# Estimates from a network trained on simulations for real and hypothetical materials (not simulated directly)

Yb$_{3}$BaO (#194) | ML-r2SCAN+rVV10 | predicted energy band gap 0.00 eV
BaMoO4 (I41/a) | ML-r2SCAN+rVV10 | predicted energy band gap 4.51 eV
NpOsIBrO$_{2}$ (#19) | ML-r2SCAN+rVV10 | predicted energy band gap 0.37 eV
Y$_{2}$Pt$_{2}$Bi (#127) | ML-DFT-r2SCAN | predicted energy band gap 0.00 eV
Cr$_{2}$MoTe$_{2}$S$_{4}$ (#39) | ML-r2SCAN+rVV10 | predicted energy band gap 0.00 eV
Mg$_{3}$In$_{4}$BP$_{2}$Ru$_{2}$ (#1) | ML-DFT-r2SCAN | predicted energy band gap 0.00 eV
NaThSe$_{2}$Br (#11) | ML-r2SCAN+rVV10 | predicted energy band gap 2.83 eV
Ba$_{2}$ZnGaSn (#123) | ML-DFT-r2SCAN | predicted energy band gap 0.00 eV